Compound, Symmetry, System, Functional, E_vac − EF [eV]
ZrIr8P2, C2/m, (001) surface, ML-r2SCAN meta-GGA, 5.3
TiNb (102) surface, "P4/nmm, #129", -, ML-r2SCAN meta-GGA, 4.4